Estimates for ideal, clean interfaces

We ran ML-predicted r2SCAN+rVV10 on cubic HfC(100) on top of tetragonal InGaSb$_{2}$(100) [zincblende (110)] (remark: this method failed a lab check: work of separation) and found that its work of separation (WoS) is 1 J/m^2. When tetragonal BaSe$_{3}$(001) on top of orthorhombic CdP$_{2}$(100) is calculated with ML-predicted r2SCAN+rVV10, the work of separation (WoS) is 0.6 J/m^2. We ran ML-predicted r2SCAN+rVV10 on hexagonal Tb(0001) on top of tetragonal Ir$_{3}$Si(001) and found that its work of separation (WoS) is 4.9 J/m^2. We ran ML-predicted r2SCAN+rVV10 on tetragonal Bi$_{2}$O$_{2}$Se(112) on top of orthorhombic Cu$_{2}$CdSiSe$_{4}$(010) and found that its work of separation (WoS) is 0.5 J/m^2. We ran ML-predicted r2SCAN+rVV10 on I4/mmm Pt2Si(101) on F-43m GaAs(111)B (remark: this method failed a lab check: work of separation) and found that its work of separation (WoS) is 2.1 J/m^2. When cubic TaN(100) on top of cubic PdAs$_{2}$(100) is calculated with ML-predicted r2SCAN+rVV10, the work of separation (WoS) is 2.4 J/m^2. When P6/mmm SrPd5(10-10) on C2/m ZnV2O6(10-1) is calculated with ML-predicted r2SCAN+rVV10 (remark: this method failed a lab check: work of separation), the work of separation (WoS) is 1.5 J/m^2. When Pnma AlO2H(100) on Pbcn CaB2O4(001) is calculated with ML-predicted r2SCAN+rVV10, the work of separation (WoS) is 0.6 J/m^2.